ML-DFT-r2SCAN gives an amorphous SiO2/HfO2 gate stack with 50% Po–50% Mg oxide dipole layer (remark: a learned potential made the glass; this method failed a lab check; the HfO2 is largely crystalline) a threshold shift of -0.708 V.
ML-DFT-r2SCAN gives amorphous SiO2/HfO2 with an oxide layer of 50% Mg and 50% Yb (remark: a learned potential made the glass; this method failed a lab check; the HfO2 is largely crystalline) a threshold shift of -0.306 V.
ML-DFT-r2SCAN gives an amorphous SiO2/HfO2 gate stack with 75% P–25% Pd oxide dipole layer (remark: a learned potential made the glass; this method failed a lab check; the HfO2 is largely crystalline) a threshold shift of -0.630 V.
ML-DFT-r2SCAN predicts that an amorphous SiO2/HfO2 gate stack with 75% B–25% Mo oxide dipole layer (remark: a learned potential made the glass; this method failed a lab check; the HfO2 is largely crystalline) has a threshold shift of -0.197 V.